Surrogate-model predictions

Al2O3 [C2/m], As migration by the interstitial mechanism, θ-phase, charge +5 by ML-HSE06 → migration barrier 2.1 eV
HfO2 [Pca21], F on O's site next to interstitial N by estimated HSE06 → pairing energy (energy released on pairing) for (F_O–N_i)••• formed from F_O• + N_i•• -0.16 eV